| formula | space group | system | functional | remark | result |
|---|---|---|---|---|---|
| CoOF3 | C2/m | (110) surface, from the bulk band edges | ML-r2SCAN+U | - | ionization energy 8.87 eV |
| Pd$_2$B in contact with GaP (100) | - | - | ML-r²SCAN | - | interface energy 0.66 J/m² |
| Ba(SCN)Cl | P2$_1$/m, #11 | interstitial hydrogen atom | an ML model of the study of a defect (r2SCAN+rVV10, against HSE06's band edges) | further charges may be stable | defect's formation energy in mid-gap, under the growth that favours it 1.95 eV |
| BaZn3Al2 | Cmcm | (130) surface | an ML model of the study of adsorption in HSE06 (starting from r2SCAN's structures) | - | adsorption energy of H by HSE06 -0.31 eV |
| NaTlP$_4$O$_{12}$ | P2$_1$/c, #14 | at 300 K | ML-r²SCAN | - | isotopically pure lattice thermal conductivity 1.02 W/(m K) |
| interface of β-Ga$_2$O$_3$ with β-AlIn$_{0.25}$Ga$_{0.75}$O$_3$ (substrate: β-Al$_{0.5}$In$_{0.25}$Ga$_{1.25}$O$_3$(010)) | - | - | an ML model of a dielectric-dependent hybrid with spin–orbit coupling | this method failed a lab check | hole barrier from the first layer into the second 0.08 eV |
| MgMn7Ga2C3 | I4/mmm | - | ML-r²SCAN | - | phonon-limited resistivity at 300 K 61 μΩ cm |
| amorphous indium-phosphorus-tellurium (25 at.% In, 14 at.% P and 61 at.% Te) | - | - | ML-r2SCAN with HSE06's shift | a learned potential made the glass; this method failed a lab check | estimated Tauc gap 0.80 eV |
| SrNi2Mg3 | P4/mmm | - | ML-r²SCAN | - | bulk modulus 45.4 GPa |
| Zr3Al7Sn2 | C2/m | - | ML-r²SCAN | - | formation energy -0.39 eV per atom |
| Au3NbTe2Se2 | Cmm2 | - | ML-HSE06 | - | electronic permittivity 8.0 |
| KIn$_3$S$_5$ | R32, #155 | - | ML-r2SCAN+rVV10 | - | estimated band gap 2.13 eV |
| Br solute in Ag at 900 K | - | - | ML-r²SCAN | - | free energy of segregation to grain boundaries -0.49 eV |
| Cu(001) on SrF2(110) (fluorite structure) | - | - | ML-r2SCAN+rVV10 | this method failed a lab check | work of separation 0.49 J/m² |
| Mg2HfSb6 | P6/mmm | - | ML-r²SCAN | - | phonon-limited resistivity at 300 K 58 μΩ cm |
| Ti$_3$Ge$_7$O$_{20}$ | Cmmm, #65 | antimony replacing germanium | ML-r2SCAN with HSE06 band edges | further charges may be stable | transition level above valence band (+1/0) 3.18 eV |
| Li$_2$SnWN$_4$ | R$\bar{3}$, #148 | - | ML-r²SCAN | - | hole mass 2.51 m_e |
| CaWTi(GeO$_4$)$_3$ | R3c, #161 | - | ML-r2SCAN+U | without LO-TO splitting | highest zone-center phonon 975 cm⁻¹ |
| bilayer YCl3 (group 12) | - | - | ML-r2SCAN+rVV10 | this method failed a lab check | work of separation 0.149 J/m² |
| GaSi on amorphous ZrO2 with 4.5 O/nm² between them | - | - | ML-r²SCAN | a learned potential made the glass | unrelaxed work of separation 2.91 J/m² |
| RuSn(110) | P2$_1$3, #198 | - | ML-RPBE | - | adsorption energy of H by RPBE -0.40 eV |
| amorphous Ti-Sr-Si-O (cation ratio Ti:Sr:Si = 49:32:19) | - | - | an ML model of a learned potential | - | density 4.00 g/cm³ |
| cesium bismuth molybdate (CsBiMo$_2$O$_8$) | Pccm, #49 | - | ML-HSE06 | - | estimated band gap 4.16 eV |
| MgCrAs$_4$(010) | F222, #22 | - | ML-r²SCAN | - | ionization energy 4.80 eV |